Estimates, from a fitted model

# ML-estimated E_g of LiZn2Al0.07Ga0.93O4: 3.88 eV

# ML-estimated modulus of compression of MgAs: 43.5 GPa

# ML-estimated E_g of In0.97Ga0.03As: 0.82 eV

# ML-estimated E_g of BaCu2O4Pb: 1.14 eV

# ML-estimated lattice constant of Cs2NbCl6 (Fm-3m): 0.931 nm

# ML-estimated E_g of In0.29Al0.71N: 3.98 eV

# ML-estimated thermal conductivity k of KLaZr2O6: 6.1 W/m·K

# ML-estimated enthalpy of formation of EuI3: -1.47 eV/atom